Neural-network predictions (not calculations):

We ran ML-GGA-PBEsol on Sr2ZrY (space group R-3m) and found that its resistivity ρ at 300 K is 88 μΩ·cm.

We ran ML-r²SCAN+rVV10 on C4H14Si2N2 (space group P2_1/c) and found that its predicted Eg is 5.2 eV.

When Si(001) contacted by PdCoO2 is calculated with ML-r²SCAN with HSE06 band edges (remark: this method failed a lab check), the n-type SBH is 0.3 eV.

When Mg8Zn7Cd14In2S32 (space group P1) is calculated with ML-r2SCAN meta-GGA, the static dielectric constant ε0 is 8.

We ran ML-r²SCAN and HSE06 on Gd3CrO6(BO3) (space group P63) and found that its ε∞ is 4.0.

When amorphous S-Hf-Se (20 at.% Hf and 13 at.% Se, balance S) is calculated with ML-r2SCAN meta-GGA (remark: a learned potential made the glass), the εs is 11.

When the (10-12) surface plane of Ag4Mg3Sc2 (space group P-3m1) is calculated with an ML model of the study of adsorption in HSE06+D4 (starting from r²SCAN's structures), the ΔE_ads(CO) at the HSE06-D4 level is -2.3 eV.

We ran ML-r²SCAN+rVV10 on Y6CrSb2 (space group P-62m) and found that its free-carrier plasma frequency is 1.5 eV.